Formula, Symmetry, System, Functional, Remark, Result
monoclinic BaGeTe2, No. 6, -, ML-r²SCAN+rVV10 and r²SCAN, -, Fröhlich polaron coupling constant for holes 1.3
cubic Zn4B6O12Se, No. 217, -, ML-r²SCAN, -, piezoelectric stress coefficient e33 maximized over crystal orientation 0.1 C/m2
orthorhombic TiP2Se6, No. 31, 300 K, ML-r²SCAN, -, lattice thermal conductivity along the c axis 1.3 W/mK
tetragonal PdBaTe, No. 109, "N_Te, under the most favorable growth conditions for the defect", ML-r²SCAN+rVV10 with HSE06 band edges, further charges may be stable, defect formation energy of the -1 charge state for EF at the valence band edge 3.6 eV
monoclinic TiMn2F8, No. 12, -, ML-r²SCAN+U, -, hydrostatic pressure coefficient of the energy gap -46 meV/GPa
monoclinic Ta7PuCa7Ba9N24, No. 15, -, ML-r²SCAN, -, r2SCAN band gap before spin-orbit correction 1.2 eV
SrK2O6, P63/mcm, "(0001) surface, from the bulk band edges", ML-HSE06, -, electron affinity (EA) 1.1 eV
monoclinic Sn2Ni6Ac6Te12I9, No. 11, -, ML-r²SCAN+rVV10, -, Js 0.01 T
AgMg(110) on GaN(11−20) (wurtzite structure), -, -, ML-r²SCAN+rVV10, -, equilibrium interface separation deq 2.1 Å
monoclinic HfCuSc2P4, No. 10, -, ML-r²SCAN, -, cohesive energy including spin-orbit coupling 5.1 eV atom⁻¹
rhombohedral NiMnTi2Sr4O12, No. 146, 300 K, ML-r²SCAN+U, -, median velocity of the phonons responsible for heat conduction 3.4 km/s
monoclinic MnBaGe2S6, No. 15, -, ML-r²SCAN, -, phonon contribution to the Helmholtz free energy (T = 600 K) -141 meV atom⁻¹